Surrogate-model predictions

monoclinic hafnium oxide (space group P2₁/c), complex formed by Fe substituting for Hf and S substituting for O | ML-estimated HSE06 (remark: shallow levels aren't counted) | (7+/5+) transition level above the valence band 0.31 eV
monoclinic gallium oxide, complex formed by Na substituting for Ga and interstitial Cl | ML-estimated HSE06 | E_bind (positive if bound) for Na_Ga[2-] + Clᵢ[+] ⇌ (Na_Ga-Clᵢ)[-] 1.61 eV
IGZO (InGaZnO₄) (space group P2/m), complex formed by Re substituting for Ga and interstitial Li, ordered alloy | ML-HSE06 | E_bind (positive if bound) for Re_Ga[2+] + Liᵢ[+] ⇌ (Re_Ga-Liᵢ)[3+] -0.61 eV
alpha-alumina (space group R-3c), complex formed by Hf substituting for Al and Na substituting for Al | ML-estimated HSE06 | E_bind (positive if bound) for Hf_Al[+] + Na_Al[0] ⇌ (Hf_Al-Na_Al)[+] 0.64 eV
monoclinic zirconia, complex formed by Ga substituting for Zr and interstitial Fe | ML-predicted HSE06 | E_bind (positive if bound) for E_F at the CBM 0.53 eV
gallium phosphide (GaP), complex formed by Ge substituting for Ga and N substituting for P | surrogate HSE06 (remark: shallow levels aren't counted) | (+/-) transition level above the valence band 1.97 eV
wurtzite GaN (space group P63mc), Si on Ga's site next to Ti on Ga's site | surrogate HSE06 | E_bind (positive if bound) for E_F at midgap -0.43 eV
4H-silicon carbide, complex formed by Sn substituting for Si and a C monovacancy | ML-estimated HSE06 | E_bind (positive if bound) for neutral defects 1.66 eV
ordered Hf₀.₅Zr₀.₅O₂ (space group Pc), complex formed by interstitial C and interstitial N, ordered alloy | ML-predicted HSE06 | E_bind (positive if bound) for Cᵢ[4+] + Nᵢ[3+] ⇌ (Cᵢ-Nᵢ)[7+] -1.06 eV
cubic scandium oxide (space group Ia-3), complex formed by P substituting for O and Re substituting for Sc | ML-estimated HSE06 | E_bind (positive if bound) for P_O[-] + Re_Sc[+] ⇌ (P_O-Re_Sc)[0] 1.42 eV
quartz (silica) (space group P3₂21), complex formed by Cd substituting for Si and interstitial Cu | surrogate HSE06 (remark: shallow levels aren't counted) | (-/3-) transition level above the valence band 7.35 eV
Si2N2O (space group Cmc21), C on O's site next to Y on Si's site | surrogate HSE06 | E_bind (positive if bound) for C_O[+] + Y_Si[+] ⇌ (C_O-Y_Si)[2+] 2.4 eV
cadmium telluride (CdTe), complex formed by I substituting for Te and interstitial Co | ML-estimated HSE06 | E_bind (positive if bound) for neutral defects -0.1 eV
2H-MoS2 (space group P63/mmc), O on S's site next to interstitial Fe | estimated HSE06 (remark: shallow levels aren't counted) | (2+/+) double donor level above the valence band 0.37 eV
h-boron nitride, complex formed by Fe substituting for B and Ge substituting for B | ML-predicted HSE06 (remark: shallow levels aren't counted) | (+/0) donor level above the valence band 2.18 eV
silicon (Si), complex formed by substitutional O and interstitial Mn | surrogate HSE06 (remark: shallow levels aren't counted) | (+/0) donor level above the valence band 0.89 eV